Machine-learning estimates, not calculations

1. monoclinic HfO2, nearest-neighbor pair of Y substituting for Hf and substitutional In on the Hf sublattice: estimated HSE06 complex binding energy for total charge 0 1.06 eV